Approximate values from a learned model for materials that may not exist (not first-principles results).

With ML-r2SCAN+rVV10 with HSE06 band edges, we obtain for CuAu₃ (110) on a PbCl₂ (001) substrate, lattice match 3 (remark: this method failed a lab check) a Φ_Bn of 1.28 eV.

Calculations on Re (101̄0) on a Si₃Ge (112) [diamond structure (110)] substrate with ML-r2SCAN+rVV10 with HSE06 band edges (remark: this method failed a lab check) yield a Φ_Bn of 0.41 eV.

With ML-r2SCAN+rVV10 with HSE06 band edges, we obtain for YPd₃ (100) on a Si₃Ge (210) [diamond structure (310)] substrate, lattice match 2 (remark: this method failed a lab check) a Φ_Bn of 0.58 eV.

With ML-r2SCAN+rVV10 with HSE06 band edges, we obtain for V₃Sb (110) on a Sc₂O₃ (110) substrate (remark: this method failed a lab check) a Φ_Bn of 1.22 eV.

With ML-r2SCAN+rVV10 with HSE06 band edges, we obtain for Ru₂Si (100) on an Ag₂BaGeS₄ (100) substrate (remark: this method failed a lab check) a Φ_Bn of 1.19 eV.

Calculations on TaN (112̄0) (P6̄m2) on a Cu₂ZnSiS₄ (110) substrate with ML-r2SCAN+rVV10 with HSE06 band edges (remark: this method failed a lab check) yield a Φ_Bn of 1.50 eV.

With ML-r2SCAN+rVV10 with HSE06 band edges, we obtain for P-6m2 WN(10-10) on I4/mmm Sr4P2O(001) (remark: this method failed a lab check) a Φ_Bn of 0.97 eV.

With ML-r2SCAN+rVV10 with HSE06 band edges, we obtain for LaMg (100) on a Ba₂Bi₂O₅ (101̄) substrate (remark: this method failed a lab check) a Φ_Bn of 0.06 eV.

With ML-r2SCAN+rVV10 with HSE06 band edges, we obtain for WSi₂ (001) on a Dy₂O₃ (110) substrate (remark: this method failed a lab check; 4f levels left out) a Φ_Bn of 1.57 eV.

Calculations on P63/mmc Ti3AlC2(0001) on P4/nmm SnO(001) with ML-r2SCAN+rVV10 with HSE06 band edges (remark: this method failed a lab check) yield a Φ_Bn of -0.14 eV.

Calculations on Fm-3m Ac(111) on P-3m1 HfSe2(0001) with ML-r2SCAN+rVV10 with HSE06 band edges (remark: this method failed a lab check) yield a Φ_Bn of 0.18 eV.

Calculations on R32 Ni3S2(10-11) on P63/mmc WSe2(0001), fit 2 with ML-r2SCAN+rVV10 with HSE06 band edges (remark: this method failed a lab check) yield a Φ_Bn of 0.75 eV.